{"formula": "Sc3Ge2Te2 (10-14)", "sg": "R-3m, No. 166", "xc": "ML-r2SCAN+rVV10", "work function φ [eV]": 4.39}
{"formula": "Pb3Mg3(SeO6)(SbO4)2", "sg": "P-1, No. 2", "xc": "ML-r2SCAN meta-GGA", "enthalpy of formation [eV/atom]": -1.78}
{"formula": "K2O(111)/hexagonal MoS2(0001) heterostructure", "xc": "ML-r2SCAN+rVV10 with HSE06 band edges", "ΔE_v (K2O relative to MoS2) [eV]": 0.41}
{"formula": "Gd3AlO6", "sg": "Cmc21", "case": "Zr on Gd's site", "xc": "ML-r2SCAN with HSE06 band edges", "remark": "further charges may be stable", "acceptor ionization energy (0/-) [eV]": 5.36}